ML estimates for real and hypothetical materials (not simulated directly)

## cubic GaNiMnCr [F-43m]
ML-r2SCAN results
plasma frequency: 4.01 eV

## rhombohedral InScO3 [R-3], substitutional magnesium on the scandium site
ML-DD-RSH-CAM results
remark: further charges may be stable
transition level above valence band (0/-1): 1.73 eV

## BaRa2Sn2O7 [P42/mnm], (101) surface
ML-r2SCAN results
ionization energy: 4.13 eV

## orthorhombic MgCoFeV [Pmmm]
ML-r2SCAN results
shear modulus: 71 GPa

## tetragonal BiAl4Sb3 [I-42m], hydrogen at an interstitial site
an ML model of the study of a defect (r2SCAN, against HSE06's band edges) results
remark: further charges may be stable
defect's formation energy in mid-gap, under the growth that favours it: 1.54 eV

## tetragonal Ag4IBr2Cl [I-42m]
ML-r2SCAN+rVV10 results
mean lattice thermal conductivity with one isotope of each element at 300 K by the Boltzmann equation in r2SCAN: 0.279 W/(m K)

## cubic silicon (Si) [Im-3m], dilute limit of W doping
ML-r2SCAN results
heat of solution from its element: 1.64 eV

## monoclinic Fe3Si2Se6 [Cc], (111) surface plane
ML-r2SCAN results
surface energy: 0.34 J/m²

## orthorhombic Pd3Ta4Te16 [Pmma]
ML-r2SCAN results
bulk modulus: 27.2 GPa

## Fm-3m SrO(100) on a Cmce KO(111) substrate
ML-r2SCAN+rVV10 with HSE06 band edges results
valence offset (film less substrate): -0.62 eV

## orthorhombic GaCrLa2Ba2O8 [Cmcm]
ML-r2SCAN results
hole mass: 8.4 m_e

## tetragonal Au2Ir2Zr [I4/mmm]
ML-r2SCAN results
plasma frequency: 4.42 eV

## Zr3In/Ga2AsP(001) interface
ML-r2SCAN results
interface energy: -0.61 J/m²

## W [Im-3m], dilute Ir solute
ML-r2SCAN results
heat of solution from its element: 0.73 eV

## orthorhombic Al5Fe2Zr [Cmme], (021) surface plane
ML-r2SCAN results
work function: 4.26 eV

## a-Ge31Si25Te12S32 (at.%)
ML-r2SCAN+D3 results
remark: a learned potential made the glass
formation energy: -0.14 eV/atom

## Sc in Ni at 600 K
ML-r2SCAN results
free energy of segregation to grain boundaries: -0.94 eV

## C2/m Gd3BiO3(001) on a P4/mmm TiAlN2(001) [rock salt (100)] substrate
ML-r2SCAN+rVV10 results
remark: this method failed a lab check
work of separation: 1.66 J/m²

## orthorhombic Fe2NdBaO5 [Pmma]
ML-r2SCAN+U results
remark: without LO-TO splitting
highest zone-center phonon: 647 cm⁻¹

## monoclinic dimolybdenum phosphide (Mo2P) [P2_1/m], (011) surface plane
ML-r2SCAN results
work function: 4.38 eV

## monoclinic Sn8Ga31OsSb16Te7I [Cm], (100) surface plane
ML-r2SCAN+rVV10 results
surface energy: 0.63 J/m²

## AlP/In0.125Ga0.875As0.1875P0.8125 heterostructure grown on In0.75Ga0.25P(001)
ML-HSE06 with spin–orbit coupling results
remark: this method failed a lab check
hole barrier from the first layer into the second: -0.59 eV

## bilayer Hf2AsTe2
ML-r2SCAN+rVV10 results
remark: this method failed a lab check
work of separation: 0.352 J/m²

## AlN [F-43m], C on N's site
ML-r2SCAN with HSE06 band edges results
remark: further charges may be stable
transition level above valence band (+1/0): 1.03 eV

## a-As28S72 (at.%)
ML-r2SCAN+rVV10 results
remark: a learned potential made the glass
formation energy: -0.01 eV/atom

## cubic Zr3Ga2Sr3O12 [Ia-3d]
ML-r2SCAN results
remark: without LO-TO splitting
highest zone-center phonon: 732 cm⁻¹

## amorphous Si50Ta50 oxynitride with 14% N
ML-r2SCAN results
remark: a learned potential made the glass
formation energy: -2.61 eV/atom

## amorphous Si48La45Co7 oxide
ML-r2SCAN with HSE06's shift results
remark: a learned potential made the glass; this method failed a lab check
estimated Tauc gap: 5.31 eV

## Fm-3m ScSe(100) on a Fddd Sc2S3(001) substrate
ML-r2SCAN+rVV10 results
remark: this method failed a lab check
work of separation: 0.90 J/m²

## tetragonal Pd7HfGe2 [I4/mmm]
ML-r2SCAN results
estimated band gap: 0.00 eV

## C20H18N2O6 [P-1], Al on H's site
ML-r2SCAN with HSE06 band edges results
remark: further charges may be stable
transition level above valence band (+1/0): 1.60 eV

## two-layer BaSnF4
ML-r2SCAN+rVV10 results
remark: this method failed a lab check
work of separation: 0.322 J/m²